Sr₂FeMoS₆ (I4/m, #87), neutral Vac_S center, sulfur-rich environment
functional: ML-r2SCAN
E_f: 0.95 eV

NaAuHfO₃ (P2₁/c, #14), neutral Vac_O center, oxygen-rich environment
functional: ML-r2SCAN
E_f: 4.19 eV

InFeGa₈ (Pm3̄m, #221), neutral Vac_Fe center, iron-rich environment
functional: ML-r2SCAN
E_f: 1.67 eV

ZnInAlO₄ (Cmcm, #63), neutral Vac_O center, oxygen-rich environment
functional: ML-r2SCAN
E_f: 4.93 eV

In₃GeO₆ (R3̄, #148), neutral Vac_In center, indium-rich environment
functional: ML-r2SCAN
E_f: -0.38 eV

Au8HfTa7O24 (P2), neutral O vacancy, O-rich
functional: ML-r2SCAN
E_f: 2.88 eV

CuCrHfSe₄ (Imma, #74), neutral Vac_Cu center, copper-rich environment
functional: ML-r2SCAN
E_f: 0.58 eV

ZnCN₂ (P1̄, #2), neutral Vac_Zn center, zinc-rich environment
functional: ML-r2SCAN
E_f: 3.79 eV